README: all listed values are machine-learned estimates of what the stated method would give and should not be cited as calculations or measurements. Some random noise has been added.

[surrogate r²SCAN+rVV10] The relaxed work of separation (impurity left on the energetically preferred surface) for the Nb (110)-on-TiN (001) interface carrying B at a dose of 1.0e15 cm^-2 (remark: this method has passed no lab check, and failed one on pairs that react) is about 2.9 J/m^2.
Note that the surrogate HSE stepwise interstitial binding energy for the defect in diamond-cubic Ge (Fd-3m) made by adding a single Nb interstitial to a vacancy with four Sb on neighbouring lattice sites (remark: all defects neutral) is about 1.6 eV.
For the bulk-to-interface transfer energy (dopant energy at the best interface site minus that in the semiconductor) for Sn on a host lattice site at the boundary between Ge (110) and a film of Nb3Ge (remark: an idealized interface), the surrogate r²SCAN value is -0.2 eV.
The short answer is that the surrogate HSE binding energy (positive if they attract) (between neutral defects) for a vanadium-for-Si substitution complexed with a F-for-Ge substitution in zincblende Si$_{0.5}$Ge$_{0.5}$ (ordered mixed crystal) is 2.41 eV.
In this work, the incremental interstitial binding energy for the complex formed when a single Zr interstitial joins a single Al2V defect in diamond cubic Si (Fd-3m) (remark: all defects neutral) at the surrogate HSE level is about 2.2 eV.
The surrogate HSE number for the binding energy (positive if they attract) (between neutral defects) of the Fe–Pt complex (Fe$_{\mathrm{i}}$–Pt$_{\mathrm{i}}$) in cubic Y$_2$O$_3$ is 0.8 eV.
Surrogate HSE complex binding energy (neutral pair from neutral constituents, isolated defects minus complex) for Nb_i-Te_Si in diamond cubic silicon (Fd-3m, No. 227): 0.59 eV.
[surrogate r²SCAN+rVV10] The relaxed interfacial work of separation for the Cd (0001)-on-B-ended NbB2 (0001) interface carrying 8.6 atoms of H per square nanometre (remark: this method has passed no lab check, and failed one on pairs that react) is 0.72 J/m^2.
In surrogate r²SCAN, the minimum segregation energy (interface minus semiconductor interior, at the most favourable site) associated with the Cu/Si (111) interface with the Na_i defect (remark: an idealized interface) is -0.1 eV.
The surrogate HSE functional places the binding energy (positive if they attract) (between neutral defects) for the (Al$_{i}$ + Mg$_{Zr}$) complex in monoclinic hafnium zirconate (Pc, ordered alloy structure) at 6.93 eV.
With the surrogate r²SCAN functional, the relaxed separation work (lower of the values for leaving the impurity on the film or on the substrate) for an overlayer of TiN (001) on CoSi (110) with H impurities at 1.1e15 cm⁻² at the buried interface (remark: not checked against measurements) works out to about 0.2 J/m^2.
Entry for an overlayer of Os (0001) on Nb2O5 (110) with an amount of F equivalent to 2/3 ML at the buried interface (remark: not checked against measurements): surrogate r²SCAN work of separation (relaxed separated slabs minus the joined interface, per unit area, with the impurity on its preferred side) = 1.0 J/m^2.
For the Cl_i defect bound to the dopant-decorated vacancy Be2V in diamond-cubic germanium (remark: all defects neutral), the stepwise interstitial binding energy at the surrogate HSE level of theory is about 4.3 eV.
